| compound | space group | case | functional | remark | result |
|---|---|---|---|---|---|
| Sc2VAlB8 | P6/mmm | (10-14)-oriented surface | ML-r²SCAN | - | work function 4.2 eV |
| Y4P2Te3 | P-3m1 | - | ML-HSE06+D3 | - | predicted band gap 0.5 eV |
| Sb (0001)/monolayer GaTe contact | - | - | ML-r2SCAN+rVV10 with HSE06 band edges | this method failed a lab check | electron barrier 0.5 eV |
| AgAsSe3 | P212121 | - | ML-r²SCAN | - | electronic permittivity by r2SCAN 9 |
| junction between Sr0.5Pb0.5HfO3 and Ba0.5Pb0.5SnO3 on BaTiO3(001) | - | - | an ML model of a dielectric-dependent hybrid + spin-orbit coupling | this method failed a lab check | electron barrier from the first layer into the second -1.6 eV |
| Lu15UW7SbO48 | P1 | - | ML-r²SCAN | - | bulk modulus 163 GPa |
| Ir2PdB2 | I4/mmm | - | ML-r²SCAN | - | plasma frequency 5.5 eV |
| junction between InAsP (P fraction 0.5625) and GaSb on AlAs0.25Sb0.75(001) | - | - | ML-HSE06 + spin-orbit coupling | this method failed a lab check | electron barrier from the first layer into the second 0.7 eV |
| junction between Sr0.5Pb0.5Zr0.75Ti0.25O3 and LaYO3 on Ba0.5Sr0.5HfO3(001) | - | - | an ML model of a dielectric-dependent hybrid + spin-orbit coupling | this method failed a lab check | hole barrier from the first layer into the second 0.8 eV |
| CdSeO4 | P21/c | neutral O-site vacancy (V_O), O-rich | ML-r2SCAN+U | - | formation energy 1.2 eV |
| C15H22O3 | P1 | - | ML-r²SCAN | - | electronic permittivity 2.5 |
| La2O3 | P-3m1 | substitutional Al on the La site (Al_La) | ML-r²SCAN | further charges may be stable | transition level above valence band (0/-1) 4.7 eV |
| BaAlO(GaO3) | R32 | (10-10)-oriented surface, from the bulk band edges | ML-r²SCAN | - | ionization potential 6.3 eV |
| CeVO3 | P21/c | - | ML-r2SCAN+U | - | formation energy -3.3 eV per atom |
| HfAlZrOxNy glass (Hf:Al:Zr = 71:19:10, O:N = 89:11) | - | - | ML-r2SCAN+rVV10 | a learned potential made the glass | Young's modulus 156 GPa |
| CoSb–AlGaN2 (000-1) interface | - | - | ML-r2SCAN with HSE06 band edges | this method failed a lab check | electron barrier 2.2 eV |
| KCs2SnO5 | Immm | - | ML-r2SCAN+U | - | hole mass 6 m_e |
| La2NbMoF12 | P-4 | - | ML-HSE | - | predicted band gap 2.4 eV |
| Sc5SnIn4 | P4/mmm | - | ML-r²SCAN | - | formation energy -0.6 eV per atom |
| NaMgAs | F-43m | temperature: 300 | ML-r²SCAN | - | mean lattice thermal conductivity with one isotope of each element at 300 K by the Boltzmann equation in r2SCAN 6 W/(m K) |
| film of Sb (0001) on rutile-type MgF2 (100) | - | - | ML-r2SCAN+rVV10 with HSE06 band edges | - | electron barrier 2.6 eV |
| Rb2Lu6Se6S3 | P-31m | (0001)-oriented surface | ML-r²SCAN | - | work function 1.6 eV |
| R-3 MgTiO3 (01-12) with a Fm-3m SrTe (100) overlayer, coincidence cell 2 | - | - | ML-r2SCAN+rVV10 with HSE06 band edges | - | valence offset (film less substrate) 3.1 eV |
| BaMgSn | Pnma | - | ML-r²SCAN | without LO-TO splitting | highest zone-center phonon frequency 217 cm⁻¹ |
| PdSe | P63/mmc | (10-10)-oriented surface | ML-r2SCAN+rVV10 | - | work function 5.3 eV |
| Dy(OH)2I | P21/m | - | ML-r2SCAN+rVV10 | without LO-TO splitting | highest zone-center phonon frequency 3631 cm⁻¹ |
| Ag2GeS3 | P21/c | - | ML-r²SCAN | - | electronic permittivity 6.6 |
| Fd-3m YIr2(110) on Pnma NaMgF3(010), fit 2 | - | - | ML-r2SCAN+rVV10 | this method failed a lab check | work of separation 1.1 J/m² |
| IrO2 (110)/monolayer SnSe contact | - | - | ML-r2SCAN+rVV10 with HSE06 band edges | this method failed a lab check | electron barrier 0.9 eV |
| junction between InAlAs (In fraction 0.75) and InP on InAs(001) | - | - | ML-HSE06 + spin-orbit coupling | this method failed a lab check | electron barrier from the first layer into the second 0.1 eV |
| face-centered cubic Rh | - | dilute Pt solute | ML-r²SCAN | - | heat of solution from its element -0.1 eV |
| film of CuAu (101) on scheelite-type BaWO4 (001) | - | - | ML-r2SCAN+rVV10 | this method failed a lab check | work of separation 0.5 J/m² |